A fitted model's guesses for real and hypothetical materials (not simulated directly).

1. amorphous Co58Fe31P11: ML-r²SCAN (remark: a learned potential made the glass) formation energy 0.0 eV/atom
2. amorphous Ni51La32Zr17 oxide: ML-r2SCAN+rVV10 (remark: a learned potential made the glass) formation energy -2.8 eV/atom
3. a-Hf₀.₆₂Sr₀.₂₉Pb₀.₀₉O₁.₂₁₉N₀.₂₆₈: ML-r2SCAN+rVV10 (remark: a learned potential made the glass) formation energy -3.1 eV/atom
4. a-(HfO₂)₀.₅₄₅(SrO)₀.₃₈₅(Al₂O₃)₀.₀₇: ML-r2SCAN+rVV10 (remark: a learned potential made the glass) formation energy -3.5 eV/atom